Task: estimate the ML-DFT (r2SCAN) result for Ni7Ga2Ge2 (P-6m2).
Answer: formation energy -0.27 eV atom⁻¹

Q: What does ML-HSE06 with spin-orbit coupling where it matters, over all directions give for BeGeAs2 (I-42d)?
A: The effective mass of electrons is 0.33 m_e.